Estimates, from a fitted model

Using UNiO4? Its ML-estimated energy of formation is -2.62 eV per atom. Using ThZr2O6? Its ML-estimated energy of formation is -3.95 eV per atom.